Approximate values from a learned model for possibly hypothetical materials.

Q: What does ML-r²SCAN give for a BaIr gate on a-SiO2 (remark: a learned potential made the glass)?
A: The unrelaxed work of separation is 1.88 J/m².

Q: What does ML-r²SCAN give for a crystalline Ti3AlN4 gate on a-HfO2, with 7 interfacial O atoms per nm² (remark: a learned potential made the glass)?
A: The unrelaxed work of separation is 5.11 J/m².

Task: estimate the ML-r²SCAN result for W3La on amorphous HfO2 with 4.5 O/nm² between them (remark: a learned potential made the glass).
Answer: unrelaxed work of separation 2.98 J/m²

Q: What does ML-r²SCAN give for a Cu3Hf gate on a-SiO2 (remark: a learned potential made the glass)?
A: The unrelaxed work of separation is 0.96 J/m².

Q: What does ML-r²SCAN give for largely disordered OsTc on amorphous HfO2 with 2 O/nm² between them (remark: a learned potential made the glass)?
A: The unrelaxed work of separation is 2.22 J/m².

Q: What does ML-r²SCAN give for a CoLu gate on a-ZrO2, with 7 interfacial O atoms per nm² (remark: a learned potential made the glass)?
A: The unrelaxed work of separation is 3.81 J/m².

Task: estimate the ML-r²SCAN result for crystalline AlRu on amorphous Al2O3 with 7 O/nm² between them (remark: a learned potential made the glass).
Answer: unrelaxed work of separation 2.35 J/m²

Task: estimate the ML-r²SCAN result for a Tl3Co gate on a-Al2O3 (remark: a learned potential made the glass).
Answer: unrelaxed work of separation 0.31 J/m²